This document contains no calculations or measurements, only machine-learned estimates of what each named method would give. Some random noise has been added.

Method: ML-r2SCAN; property: interface segregation energy (referenced to the dopant inside the semiconductor, negative if the best interface site attracts it); structure: Re on SiGe(100) with an extra Hf atom between lattice sites at the interface (remark: an idealized interface); value: about -3.9 eV.
Note that the ML-r2SCAN interface segregation energy for Sb on a host lattice site placed at the Ni3Ge-on-Ge(100) interface (remark: an idealized interface) is -0.7 eV.
The ML-r2SCAN prediction for the interfacial segregation energy of W at an interstitial site at the Si(100) face beneath a layer of a-B0.9Hf0.1O1.55 (remark: an idealized interface; a learned potential made the glass) is 0.1 eV.
We consider a single S interstitial at the boundary between SiGe(110) and a film of Cu (remark: an idealized interface), for which the ML-r2SCAN best-site segregation energy (interface minus semiconductor interior) is about -1.7 eV.
